# A fitted model's guesses for materials that may not exist

- IrMgNi2 (Cmcm): ML-r2SCAN meta-GGA ω_p 3.92 eV
- Y8As4Te3 (C2/m): ML-r2SCAN meta-GGA ω_p 2.59 eV
- Ir2B3 (P63/mmc): ML-r2SCAN, from the Fermi surface mean plasma energy ħω_p 4.75 eV
- Er4Rh7Sb6 (Im-3m): ML-r2SCAN meta-GGA ω_p 2.45 eV
- LaMgZr7Ta7NiAu7 (C2/m): ML-r2SCAN meta-GGA ω_p 2.71 eV
- TaTi5B4Mo2W (P-3m1): ML-r2SCAN meta-GGA ω_p 3.45 eV
- Co2NiTe4 (Fd-3m): ML-r2SCAN meta-GGA ω_p 2.69 eV
- La4MgCo2 (Cc): ML-r2SCAN meta-GGA ω_p 1.42 eV
- SrCa2Sn9 (P4/mmm): ML-r2SCAN meta-GGA ω_p 4.78 eV
- NbZn2Al (P3m1): ML-r2SCAN meta-GGA ω_p 3.72 eV
- La7YPd16 (Pm-3m): ML-r2SCAN meta-GGA ω_p 3.46 eV
- La4RuIn (F-43m): ML-r2SCAN meta-GGA ω_p 1.40 eV
- LaFeSnRh3 (Pm): ML-r2SCAN meta-GGA ω_p 2.80 eV
- TiPt5Cu2 (I4/mmm): ML-r2SCAN meta-GGA ω_p 3.62 eV
- Ti6AuZn (Pm-3): ML-r2SCAN meta-GGA ω_p 2.52 eV
- AgHf4S8 (F-43m): ML-r2SCAN meta-GGA ω_p 2.24 eV
- ReB (I4_1/amd): ML-r2SCAN meta-GGA ω_p 5.09 eV
- Dy5ScSe6 (C2/m): ML-r2SCAN+rVV10 ω_p 5.44 eV
- Cu2CdS3 (Fdd2): ML-r2SCAN meta-GGA ω_p 3.20 eV
- Rb3Sc3Ga2Ni9As8 (C2/m): ML-r2SCAN meta-GGA ω_p 2.66 eV
- WCr2Ga (R-3m): ML-r2SCAN meta-GGA ω_p 2.09 eV
- Sr2Rh4ZnSb3 (P-4m2): ML-r2SCAN meta-GGA ω_p 3.56 eV
- titanium tin carbide (Ti2SnC) (P6_3/mmc): ML-r2SCAN meta-GGA unscreened plasma frequency ω_p from the r²SCAN functional 4.64 eV
- Sn3Zn2Pt2 (P-1): ML-r2SCAN meta-GGA ω_p 5.25 eV
- HfZr2MnFe9Ru3 (C2/m): ML-r2SCAN meta-GGA ω_p 2.61 eV
- Ca3In11 (Immm): ML-r2SCAN meta-GGA ω_p 4.69 eV
- Y2PtZn4Ge3 (P-4m2): ML-r2SCAN meta-GGA ω_p 3.61 eV
- InGa6Sb29 (P3m1): ML-r2SCAN+rVV10 ω_p 0.98 eV
- Sc5Li2 (C2/c): ML-r2SCAN meta-GGA ω_p 1.46 eV
- Ba2GaAl2 (C2/m): ML-r2SCAN meta-GGA ω_p 2.23 eV
- Zr7V14Ga4Fe3Cu7 (P4/mmm): ML-r2SCAN meta-GGA ω_p 2.13 eV
- Y6Ir5 (Immm): ML-r2SCAN+rVV10 ω_p 3.92 eV